Rough figures, taken from calculations and perturbed at random.

Within the approximate r2SCAN+rVV10 approximation, the work of separation for rock-salt lithium iodide (100) on orthorhombic silver sulfate (001) takes the value about 0.8 J/m².
The work of separation for hexagonal cadmium sulfide (11-20) on monoclinic magnesium metavanadate (001), according to approximate r2SCAN+rVV10, is 0.13 J/m².
The approximate r2SCAN+rVV10 data give the work of separation for cubic lead selenide (100) on tetragonal Sr$_3$Ti$_2$O$_7$ (001) as about 0.44 J/m².
We report the approximate r2SCAN+rVV10 work of separation for trigonal hafnium ditelluride (0001) on orthorhombic Ca$_3$AsN (110) (remark: this method failed a lab check: work of separation) as about 1.07 J/m².
Note that the approximate r2SCAN+rVV10 work of separation for I4/mmm WSi2(001) on P-3m1 HfS2(0001) (remark: this method failed a lab check: work of separation) is about 1.25 J/m².
The approximate r2SCAN+rVV10 number for the work of separation of Pm-3m HoMg(100) on Fm-3m NdSe(100) is 1.03 J/m².
As for hexagonal Sc$_5$Ge$_3$ (10-10) on orthorhombic Ir$_2$Si (100), the work of separation with approximate r2SCAN+rVV10 comes out at 4.81 J/m².
For the TaN-terminated ε-Fe2N-structured ditantalum nitride (−12−11)/antimony (0001) interface, approximate r2SCAN+rVV10 gives the work of separation as 2.2 J/m².
